Estimates, from a fitted model

Each compound, then its ML-estimated band gap [eV]
Zr0.25Ti0.75O3 (P21/m) 3.1
In3KSe5 2.1
Sb3F8 5.1
Eu3Yb8P2S20 1.8
Cs4Fe1.5Co0.5O5 1.9
YBaTe3 1.1
Rb2SnBr2.95N0.05Cl3 2.9
B0.97Ge0.03 1.7
Ag2Te0.4O0.6 0.59
Sr1.7111Ba0.0529F2.529I 6.2
YFe3O6 1.8
InAs0.65Sb0.35 0.14
CoPbK2O4 1.4
K2AgZrF6 5.4
Ag3TmO3 2.1
HfHgKSe3 (P21/c) 1.8
Bi0.8Gd0.2FeO3 2.1
SmFe0.2Al0.8O3 3.1
Cu2PbO1.84S0.16 1.7
KFe(TaO4)2 2.2
GaAsS4 2.8
ZnLaRbSe3 2.7
Cu4MgSi2Se6 2.1
Al0.97In0.03Ag1.75Sb5.75Se11 1.0
ZnDy2Cl8 6.0
RbTeI3 1.4
SnFeGeC6N6 4.1
Ag14LuCs3S10 1.4
Cs2NaVF6 3.3
Sr0.307Ba0.0346Eu0.6574Ti1.01O2.95 1.9
TaCsSe2 0.9
IrSnCuS4 1.0